ML-DFT (r2SCAN) gives cubic tetrafluorosilane [F-43m, no. 216] a bulk modulus B0 of 11 GPa. ML-DFT (r2SCAN) predicts that Cr2Fe3Si [R-3m] has a bulk modulus B0 of 143 GPa.